Rough figures, taken from calculations and perturbed at random.

In approximate hybrid DFT (HSE06), the E_bind (energy released on pairing) for neutral pair from neutral constituents associated with a silicon divacancy (VSi–VSi) in zinc-blende SiGe (F-43m, alloy in an ordered configuration) (remark: v_Si–v_Si(0) can rearrange into a lower defect; v_Si–v_Si can rearrange into a lower defect) is 1.0 eV.
The metastable charge-state transition level (2-/-) under the CBM for a Si–Ga defect pair (SiAl–GaAl) in α-aluminum oxide (R-3c), according to approximate hybrid DFT (HSE06), is 0.83 eV.
Estimated ΔE_seg (GaN bulk → interface) for Cd in place of Ga or In at the interface of In0.25Ga0.75N on GaN(0001) (2.85×10¹⁴ per cm²) (remark: a nearly equal site gives another shift) (approximate DFT (r2SCAN)): -0.25 eV.
We report the approximate r2SCAN with HSE06 band edges n-type SBH for MoSi2 on H-terminated diamond(110) (remark: this method failed its lab check) as about 4.67 eV.
Approximate DFT (r2SCAN) | a Ti–Sc defect pair (TiHf–ScHf) in HfO2 (hafnia) (Pca2_1) | charge-state transition level (-/0) referenced to the VBM | about 0.03 eV
This section concerns diffusion of N-site S via N vacancies in β-silicon nitride (P6_3/m, doubly positive), whose migration energy (Em) for three-dimensional transport in approximate DFT (r2SCAN) is 5.11 eV.
In the case of Sn substituting for Al, Ga or In at the In0.5Al0.5P/In0.5Ga0.5P(001) interface (1.55·10¹⁴ at./cm²), the ΔE_seg (In0.5Ga0.5P bulk → interface) from approximate DFT (r2SCAN) is 0.00 eV.
Question: For a H–Bi defect pair (H_i–Bi_Si) in Si (silicon), what is the E_bind (energy released on pairing) for EF at midgap in approximate hybrid DFT (HSE06)? Answer: about 0.85 eV.
Approximate hybrid DFT (HSE06) puts the charge-state transition level (2-/-) referenced to the VBM for a vacancy–Nb defect pair (VW–NbW) in tungstenite (tungsten disulphide) (P6_3/mmc) at 0.7 eV.
For B_Si at the a-Ti0.33Si0.67/Si contact (plane 3, site 1, 4 Si neighbours, sample 3), approximate r2SCAN (VASP, relaxed) gives the dopant segregation energy referenced to the bulk as about -0.18 eV.
This section concerns a La–La defect pair (LaHf–LaHf) in o-hafnia (Pca2_1), whose E_bind (energy released on pairing) for neutral pair from neutral constituents in approximate hybrid DFT (HSE06) is 0.28 eV.
